Calculated results with some random noise added

Within approximate HSE06, N on the O site next to a H atom at an interstitial site in monoclinic HfO2 (P21/c) (remark: the host may rearrange around N_O–H_i(+6); N_O–H_i(+6) may not be converged; N_O(+5) may not be converged) is found to have a pair binding energy at total charge +6 of -0.86 eV.

Cu on the Ga sublattice adjacent to a single As atom replacing Ga in zinc-blende GaAs (F-43m) was studied in approximate HSE06, where its transition level above valence band (0/-1) equals 0.98 eV.

Within approximate r2SCAN, Sn on interstitial sites in the +2 charge state in zinc-blende ZnS (remark: In r2SCAN a form with the displaced host atom further from the guest, or the host further rearranged, lies up to 0.2 eV below the lowest compact form) is found to have a long-range migration barrier (in all three dimensions) of 0.47 eV.

Within approximate HSE06, a nearest-neighbor pair of a N_O substitution and substitutional Al on the Si sublattice in Si2N2O (Cmc21) is found to have a charge-conserving binding energy for Al_Si(-1) + N_O(0) → Al_Si–N_O(-1) of 0.03 eV.

Within approximate r2SCAN, S interstitial carrying total charge +2 in InGaZnO4 (P2/m) (ordered crystalline) is found to have a long-range migration barrier (along [0 1 0]) of 1.34 eV.

Ca atom at an interstitial site [+2] in WSe2 (P63/mmc) (bulk 2H) was studied in approximate r2SCAN (remark: r2SCAN's barrier changed by -0.26 eV from the smaller supercell to the larger, so it may not be converged in the cell's size), where its migration enthalpy (within the (0 0 1) plane) equals 1.05 eV.

A single Sn atom replacing C paired with P at a site normally held by C at nearest-neighbour distance in cubic diamond (C) was studied in approximate HSE06 (remark: P_C–Sn_C(-1) may not be converged), where its +1/-1 ionization level above the VBM equals 4.12 eV.

Within approximate HSE06, a complex of a tellurium vacancy and a hydrogen atom at an interstitial site in zinc-blende ZnTe (remark: v_Te–H_i can rearrange into a lower defect; v_Te can rearrange into a lower defect) is found to have a binding energy (positive if they attract) (Fermi level at the valence band's top) of -0.19 eV.